# Learned estimates of DFT results for known or invented materials (not simulated directly)

[ML-r²SCAN] hexagonal PbPtLa (P-62m, no. 189): intrinsic resistivity at 300 K = 48 μΩ·cm